Surrogate-model predictions

Formula, Case, Method, Result
monoclinic HfO2, Br at a site normally held by O immediately neighbouring an extra Cu atom between lattice sites, ML-estimated HSE06, reaction energy gain for Br_O(+2) + Cu_i(+2) → Br_O–Cu_i(+4) -0.37 eV
α-Al2O3, P at an Al site paired with Ti substituting for Al, ML-HSE06, binding energy of the neutral pair 0.71 eV